Estimated by a model fitted to DFT

When TiSe2(0001) on top of Cu3Al(100) is calculated with estimated r²SCAN+rVV10, the work of separation is 0.99 J m-2. We ran estimated r²SCAN+rVV10 on Pt(001) in contact with SrF2(110) (fluorite type) (remark: this method failed a lab check: a work of adhesion's change between two substrates) and found that its work of separation is 0.61 J m-2. When Ama2 Sr2GeSe4(010) on P42/nmc ZrO2(001) is calculated with estimated r²SCAN+rVV10, the work of separation is 0.64 J m-2. When P4/nmm ThOTe(001) on I4/mmm PbF4(001) is calculated with estimated r²SCAN+rVV10, the work of separation is 1.58 J m-2. We ran estimated r²SCAN+rVV10 on NiB(010) on top of tetragonal YSi2(001) and found that its work of separation is 2.51 J m-2. When Ce(111) in contact with LiGaO2(100) (β-NaFeO2 type) is calculated with estimated r²SCAN+rVV10 (remark: this method failed a lab check: a work of adhesion's change between two substrates), the work of separation is 2.38 J m-2. We ran estimated r²SCAN+rVV10 on C2/m Ni3Sn4(001) on P4mm PbTiO3(210) (remark: this method failed a lab check: work of separation) and found that its work of separation is 1.12 J m-2. We ran estimated r²SCAN+rVV10 on MoN(11-20) on top of Ga2AsP(100) [zincblende (110)] (remark: this method failed a lab check: work of separation) and found that its work of separation is 1.88 J m-2. We ran estimated r²SCAN+rVV10 on Al(110) on top of cubic La(110) and found that its work of separation is 2.31 J m-2. We ran estimated r²SCAN+rVV10 on YP(100) on top of BaTe(100) (remark: this method failed a lab check: work of separation) and found that its work of separation is 0.49 J m-2. We ran estimated r²SCAN+rVV10 on Pmc21 ScAlN2(110) [wurtzite (10-10)] on P63/mmc BaAgSb(10-10) and found that its work of separation is 0.98 J m-2. We ran estimated r²SCAN+rVV10 on Al(111) on top of PbBr2(100) (remark: this method failed a lab check: work of separation) and found that its work of separation is 0.31 J m-2. We ran estimated r²SCAN+rVV10 on Ni2In3(0001) on top of ZrNi3(0001) and found that its work of separation is 2.78 J m-2. We ran estimated r²SCAN+rVV10 on Bi2Se3(0001) on top of MgI2(0001) and found that its work of separation is 0.23 J m-2. We ran estimated r²SCAN+rVV10 on Cu(100) on top of hexagonal MoS2(0001) (remark: this method failed a lab check: work of separation) and found that its work of separation is 1.11 J m-2. When LiRhO2(10-14) on top of ZnPtF6(01-12) is calculated with estimated r²SCAN+rVV10, the work of separation is 1 J m-2. When Ccce AuSn4(010) on P21/c Ba3P14(010) is calculated with estimated r²SCAN+rVV10 (remark: this method failed a lab check: work of separation), the work of separation is 0.47 J m-2. When I41/amd Sn(101) on P4/mbm Hf3Ge2(100) is calculated with estimated r²SCAN+rVV10, the work of separation is 2.39 J m-2. We ran estimated r²SCAN+rVV10 on CaO2(001) on top of ScAlN2(010) [wurtzite (10-10)] and found that its work of separation is 2.54 J m-2. We ran estimated r²SCAN+rVV10 on I41/a SrZnF4(101) on P4/nmm TmOI(001) and found that its work of separation is 0.26 J m-2. When Co2Si(001) on top of Ta3Al2C(100) is calculated with estimated r²SCAN+rVV10, the work of separation is 4.22 J m-2. We ran estimated r²SCAN+rVV10 on ScSb(100) on top of FePd(101) and found that its work of separation is 2.16 J m-2. We ran estimated r²SCAN+rVV10 on AlGa3N4(010) [wurtzite (11-20)] on top of AlInN2(010) [wurtzite (10-10)] and found that its work of separation is 1.99 J m-2. When TiSb2(110) on top of HfTe3(001) is calculated with estimated r²SCAN+rVV10, the work of separation is 0.81 J m-2.